# Values estimated by a neural network for real and hypothetical materials (not first-principles results)

[ML-r2SCAN with HSE06's shift] amorphous zinc tungsten germanium silicon oxide (Zn0.57W0.22Ge0.14Si0.07O1.65) (remark: a learned potential made the glass; this method failed a lab check): predicted Tauc bandgap E_g = 4.09 eV
[ML-r2SCAN with HSE06's shift] amorphous IGTO (Sn:Ga:In = 61:20:19) (remark: a learned potential made the glass; this method failed a lab check): predicted Tauc bandgap E_g = 2.28 eV
[ML-r2SCAN with HSE06's shift] amorphous Zr22.7Ga17.8O33.9N25.6 (remark: a learned potential made the glass; this method failed a lab check): predicted Tauc bandgap E_g = 3.25 eV
[ML-r2SCAN with HSE06's shift] amorphous Sb-S-Ge (37 at.% S and 15 at.% Ge, balance Sb) (remark: a learned potential made the glass; this method failed a lab check): predicted Tauc bandgap E_g = 0.51 eV
[ML-r2SCAN with HSE06's shift] amorphous Ge52Ti35Zr13 oxide (remark: a learned potential made the glass; this method failed a lab check): predicted Tauc bandgap E_g = 4.56 eV
[ML-r2SCAN with HSE06's shift] amorphous As-Te-Sb-P (25 at.% Te, 12 at.% Sb and 10 at.% P, balance As) (remark: a learned potential made the glass; this method failed a lab check): predicted Tauc bandgap E_g = 0.53 eV
[ML-r2SCAN with HSE06's shift] amorphous Zn25Ba6Se69 (remark: a learned potential made the glass; this method failed a lab check): predicted Tauc bandgap E_g = 1.65 eV
[ML-r2SCAN with HSE06's shift] amorphous In-Ge-S (40 at.% Ge and 12 at.% S, balance In) (remark: a learned potential made the glass; this method failed a lab check): predicted Tauc bandgap E_g = 0.27 eV